Machine-learning estimates, not calculations

When C2/m BiSe2(10-1) on P-62m CaAgP(10-10) is calculated with surrogate r2SCAN+rVV10, the interface separation energy is 1.8 J/m2. We ran surrogate r2SCAN+rVV10 on Nb4AlC3(0001) deposited on CsN3(100) (remark: this method failed a lab check: work of separation) and found that its interface separation energy is 1 J/m2.